Machine-learning estimates, not calculations

monoclinic HfO2 (P21/c), Be on Hf's site next to O on Hf's site
functional: estimated HSE06
binding energy Eb for (Be_Hf-O_Hf)^{-3} formed from Be_Hf^{-2} + O_Hf^{-1} (energy cost of separating the pair): 0.52 eV